Values estimated by a neural network for possibly hypothetical materials

We ran ML-r2SCAN+rVV10 on SrAl4Se7 in Pc and found that its glass limit of κ_lat is 0.470 W/m·K.
We ran ML-r2SCAN with spin–orbit coupling on SnP2O6F2 in P-3m1 and found that its valence-band spin-splitting strength αv is 0.0000 eV Å.